Approximate values from a learned model for possibly hypothetical materials (not simulated directly).

tetragonal GaMg2AgS4 (space group I-42m, no. 121) | ML-r²SCAN+rVV10 shifted to the HSE06 gap | maximum theoretical PV efficiency for a 0.5-micrometer-thick absorber (direct absorption only) 1.3 %
orthorhombic Ga5Rh4Y2 (space group Fmmm, no. 69) | ML-r2SCAN | minimum plasma energy ħω_p 2.48 eV
tetragonal HgCu2GeS4 (space group I-42m, no. 121), Ge-site vacancy (VGe), defect formation energy minimized over growth conditions | ML-r²SCAN with HSE06 band edges (remark: further charges may be stable) | E_f(q = +2, EF = E_VBM) 2.37 eV
monoclinic Zr2ON2(11-2) slab (space group C2/c, no. 15) | ML-r2SCAN | mean in-plane tensile surface stress 2.15 N/m